Read every value below as a machine-learned estimate of what the stated method would give, not as a calculation or measurement. Some random noise has been added.

Using estimated HSE, we find that the Eb for neutral pair from neutral constituents (energy released on pairing) for an iron atom occupying a silicon lattice site complexed with a zirconium interstitial defect in zinc blende Si0.5Ge0.5 (F-43m, cubic, an ordered alloy) is 2.3 eV.
For interstitial Cr next to interstitial W in zinc-blende SiGe (F-43m, an ordered alloy), the binding energy (positive if they attract) (between neutral defects) expected from estimated HSE is 0.9 eV.
The predicted association energy for neutral defects (positive means attraction) for a substitutional In atom paired with a substitutional Ru atom in Si-I, using estimated HSE, is about 0.15 eV.
Estimated binding energy (positive if they attract) (between neutral defects) for substitutional Sc paired with substitutional Mg in Si (estimated HSE): 2.2 eV.
